Within ML-r2SCAN, ReCsC₆O₆ (P2/c) is found to have an average linear thermal expansivity at T = 300 K of 22 ×10⁻⁶ K⁻¹. Within ML-r2SCAN+rVV10, BeCuPt₂ (Fm3̄m) is found to have an average linear thermal expansivity at T = 300 K of 10 ×10⁻⁶ K⁻¹. ScLaS₃ (Pnma) was studied in ML-r2SCAN, quasi-harmonic to first order, where its r²SCAN orientation-averaged coefficient of linear thermal expansion at 300 K equals 10 ×10⁻⁶ K⁻¹. SnZnEu (Pnma) was studied in ML-r2SCAN, quasi-harmonic to first order, where its r²SCAN orientation-averaged coefficient of linear thermal expansion at 300 K equals 17 ×10⁻⁶ K⁻¹.